Surrogate-model predictions for possibly hypothetical materials (not calculations)

| crystal | space group | functional | predicted electronic band gap [eV] |
|---|---|---|---|
| NaV2(SiO4)2 | I41/amd | ML-r²SCAN+U | 0.06 |
| O6 Sb1 Sc1 Sr2 | Fm-3m | ML-DFT-r2SCAN | 4.60 |